These calculated values have been blurred a little, so none is exact.

The value we adopt for the approximate r²SCAN segregation energy (from the interior of Si) of the GaP/Si(001) heterojunction with Te replacing an interfacial Si atom (0.84×10¹⁴ per cm²) is about -0.18 eV.
With the approximate r²SCAN functional, the transition level above valence band (-1/-2) for C on O's site next to F on O's site in HfZrO4 (Pc, an ordered alloy) works out to about 4.38 eV.
Our approximate r2SCAN+rVV10 with HSE06 band edges estimate of the electron barrier from the lower sheet into the upper for a vertical InSe/CdI$_{2}$ heterostructure of monolayers is -0.77 eV.
Approximate HSE06 | vacancy-assisted diffusion of substitutional Sc on Hf sites in monoclinic hafnium(IV) oxide (q=-5) (remark: The guest and the vacancy have formal charges of one sign, so they may repel, and be kept together only by the definition) | migration barrier (along [0 0 1]) | about 2.27 eV
The predicted metastable transition level below conduction band (+1/0) for the Zn$_{\mathrm{Ga}}$–S$_{\mathrm{O}}$ pair in β-gallium sesquioxide, using approximate HSE06, is 2.6 eV.
The short answer is that the approximate r2SCAN with HSE06 band edges electron barrier for Au$_{3}$Zn on a β-Ga$_{2}$O$_{3}$(100) substrate (remark: this method failed its lab check) is 0.9 eV.
